## (001) SrLa₃SbSe₄ surface [#2], from the bulk band edges
ML-r2SCAN+rVV10 results
ionization energy: 4.30 eV